Surrogate-model predictions

Compound, Space group, Case, Method, Result
beta-Ga2O3, C2/m, Ba on Ga's site next to Fe on Ga's site, estimated HSE06, complex binding energy for Ba_{Ga}[-1] + Fe_{Ga}[0] -> (Ba_{Ga}–Fe_{Ga})[-1] (positive means attraction) 0.11 eV
3C-SiC, F-43m, Al on Si's site next to N on C's site, ML-HSE06, complex binding energy for Al_{Si}[-1] + N_{C}[+1] -> (Al_{Si}–N_{C})[0] (positive means attraction) 0.95 eV